Machine-learning estimates for real and hypothetical materials (not calculations)

ML-r2SCAN+rVV10 run on Pb₂SnO₄ (No. 30) finished: shear modulus = 28 GPa